{"formula": "Y3TaO7(010)/AlGa3N4(010) [wurtzite (11-20)] heterointerface", "xc": "ML-r2SCAN+rVV10 with HSE06 band edges", "Ev(film) - Ev(substrate) [eV]": -0.2}
{"formula": "C6H5FN2O4", "sg": "Pc", "xc": "ML-r2SCAN+rVV10", "estimated band gap [eV]": 3.3}
{"formula": "Y3TaO7(010)/Li2S(110) heterointerface", "xc": "ML-r2SCAN+rVV10 with HSE06 band edges", "Ev(film) - Ev(substrate) [eV]": -0.7}
{"formula": "Al0.25Ga0.75N/In0.0625Al0.9375N on ZnO(0001)", "xc": "ML-HSE06 + SOC", "remark": "this method failed a lab check", "Ec(second layer) - Ec(first layer) [eV]": 0.7}
{"formula": "barium technetium oxide (Ba4TcO6)", "sg": "R-3c", "case": "Ba–Tc antisite pair, charge: 0", "xc": "ML-DFT (r2SCAN)", "formation energy of a pair of neighbouring anti-site defects [eV]": 4.5}
{"formula": "AlSiS", "sg": "R-3m", "case": "at 300 K", "xc": "ML-r2SCAN+rVV10", "κL (isotopically pure) [W m-1 K-1]": 31}
{"formula": "Ag(100) grown on Li(110)", "xc": "ML-r2SCAN+rVV10", "remark": "this method failed a lab check", "work of separation [J m⁻²]": 1.7}
{"formula": "Ba2CdWO6", "sg": "I4/m", "case": "Nb on W's site, in the growth that favours it most", "xc": "ML-r2SCAN with HSE06 band edges", "remark": "further charges may be stable", "defect formation energy at mid-gap [eV]": 0.2}